InMg₂O₆V in #63, (221) slab; ML-r²SCAN; surface energy σ: 1.00 J m-2
RuS₆V₃ in #2, (001) slab; ML-r²SCAN+rVV10; surface energy σ: 0.72 J m-2
N₄O₃Si₃Y₂ in #3, (100) slab; ML-GGA-PBEsol; surface energy σ: 1.74 J m-2
AcZrSbO6 in P-31c, (2-1-12) surface; ML-r²SCAN; surface energy σ: 1.06 J m-2